compound	method	remark	result
α-Nd2S3(101) grown on cubic CdTe(110)	ML-r2SCAN+rVV10 with HSE06 band edges	4f levels left out	VBO (Nd2S3 relative to CdTe) -0.46 eV
fluorite ThO2(110) grown on chalcopyrite CaGeN2(110)	ML-r2SCAN+rVV10 with HSE06 band edges	-	VBO (ThO2 relative to CaGeN2) -1.98 eV
cubic BAs(111)B grown on β-BaO2H2(001)	ML-r2SCAN+rVV10 with HSE06 band edges	-	VBO (BAs relative to BaO2H2) 3.99 eV
hexagonal CdS(11-20) grown on tetragonal BaSrTi2O6(110) [perovskite (100)], lattice match 2	ML-r2SCAN+rVV10 with HSE06 band edges	-	VBO (CdS relative to BaSrTi2O6) 1.35 eV
rhombohedral Bi2GeTe4(0001) grown on orthorhombic ThSe2(101)	ML-r2SCAN+rVV10 with HSE06 band edges	-	VBO (Bi2GeTe4 relative to ThSe2) 0.43 eV
Fm-3m NaCl(110) on P42/mnm TiO2(100)	ML-r2SCAN+rVV10 with HSE06 band edges	-	VBO (NaCl relative to TiO2) -0.25 eV
rhombohedral KPrS2(0001) grown on rhombohedral Bi2Se3(0001)	ML-r2SCAN+rVV10 with HSE06 band edges	4f levels left out	VBO (KPrS2 relative to Bi2Se3) 1.00 eV
P-6m2 GaSe(0001) on I4/mmm Bi2O2Se(101)	ML-r2SCAN+rVV10 with HSE06 band edges	-	VBO (GaSe relative to Bi2O2Se) -0.64 eV